{"compound": "tetragonal CaAg2Pa2S7", "space_group": "I4/mmm", "method": "ML-r2SCAN+rVV10", "formation energy from the elements [eV/atom]": -1.4}
{"compound": "monoclinic Hg3TeO2", "space_group": "Cc", "method": "ML-r2SCAN+rVV10", "predicted band-gap energy [eV]": 0.0}
{"compound": "Te0.67Zr0.15Al0.15Si0.03O1.925 glass", "method": "ML-r2SCAN+rVV10", "remark": "a learned potential made the glass", "mass per unit volume [g/cm^3]": 5.1}
{"compound": "Tl(0001)/ML GaS contact", "method": "ML-r2SCAN+rVV10", "unrelaxed interfacial cleavage energy [J/m2]": 0.3}
{"compound": "monoclinic C14H10O6Te", "space_group": "P21/m", "method": "ML-r2SCAN+rVV10", "electron effective mass [m₀]": 4}
{"compound": "orthorhombic CdInB2SbSe3", "space_group": "Cmcm", "method": "ML-r2SCAN", "modulus of rigidity [GPa]": 20}
{"compound": "orthorhombic Be6BC3", "space_group": "Immm", "system": "(001)-oriented surface", "method": "ML-r2SCAN", "E_ads(F) from r2SCAN [eV]": -2.3}
{"compound": "V2B3/ZnS(110) interface", "method": "ML-r2SCAN with HSE06 band edges", "remark": "this method failed a lab check", "Ec − EF at the interface [eV]": 1.3}